Approximate values from a learned model for known or invented materials.

ML-r²SCAN+rVV10 run on cubic KHgF₃(100)/cubic ScN(100) interface (remark: this method failed a lab check) finished: work of separation W_sep = 2.11 J/m2
ML-r²SCAN+rVV10 run on monoclinic Sc₂Si₂O₇(010)/cubic ZnSe(111)A interface (remark: this method failed a lab check) finished: work of separation W_sep = 1.12 J/m2
ML-r²SCAN+rVV10 run on cubic TaC(100)/monoclinic ZrS₃(001) interface (remark: this method failed a lab check) finished: work of separation W_sep = 0.80 J/m2
ML-r²SCAN+rVV10 run on cubic SmRh(111)/hexagonal YGa₂(10-11) interface, coincidence cell 2 (remark: this method failed a lab check) finished: work of separation W_sep = 2.92 J/m2
ML-r²SCAN+rVV10 run on orthorhombic TiSi(210)/tetragonal Hf₂Si(001) interface (remark: this method failed a lab check) finished: work of separation W_sep = 3.77 J/m2
ML-r²SCAN+rVV10 run on Fm-3m Ag(100) on P-3m1 SrZn2P2(0001) (remark: this method failed a lab check) finished: work of separation W_sep = 1.28 J/m2
ML-r²SCAN+rVV10 run on Pm-3m CoAl(111) on P21/c Ba2Bi2O5(011) (remark: this method failed a lab check) finished: work of separation W_sep = 1.81 J/m2
ML-r²SCAN+rVV10 run on orthorhombic RuAs₂(010)/monoclinic SrNb₂O₆(010) interface (remark: this method failed a lab check) finished: work of separation W_sep = 0.62 J/m2
ML-r²SCAN+rVV10 run on Pm-3m PbTiO3(100) on P63/mmc SrIn2P2(0001) (remark: this method failed a lab check) finished: work of separation W_sep = 1.28 J/m2
ML-r²SCAN+rVV10 run on tetragonal InGaAs₂(001) [zincblende (100)]/orthorhombic CaTiO₃(100) interface (remark: this method failed a lab check) finished: work of separation W_sep = 0.70 J/m2
ML-r²SCAN+rVV10 run on hexagonal Re(0001)/cubic Rh₂P(111) interface, coincidence cell 3 (remark: this method failed a lab check) finished: work of separation W_sep = 3.87 J/m2
ML-r²SCAN+rVV10 run on cubic PrMg(100)/tetragonal Ni₃P(100) interface (remark: this method failed a lab check) finished: work of separation W_sep = 3.24 J/m2
ML-r²SCAN+rVV10 run on cubic Cu₃VSe₄(100)/rhombohedral RbTmS₂(10-14) interface (remark: this method failed a lab check) finished: work of separation W_sep = 0.81 J/m2
ML-r²SCAN+rVV10 run on hexagonal BaAg₅(11-21)/rhombohedral Al₂O₃(01-12) interface (remark: this method failed a lab check) finished: work of separation W_sep = 0.95 J/m2
ML-r²SCAN+rVV10 run on orthorhombic ZrSi₂(010)/cubic Cu₃VS₄(100) interface (remark: this method failed a lab check) finished: work of separation W_sep = 1.77 J/m2
ML-r²SCAN+rVV10 run on cubic Cu₃TaTe₄(110)/tetragonal MgF₂(101) interface, coincidence cell 3 (remark: this method failed a lab check) finished: work of separation W_sep = 0.35 J/m2